Estimates from a network trained on simulations for real and hypothetical materials:

ML-r²SCAN+rVV10 predicts that AlPdCaBa (R3m) has a plasma frequency of 3.44 eV.
ML-r2SCAN gives In₅CoTi (P4/mmm) a plasma frequency of 3.50 eV.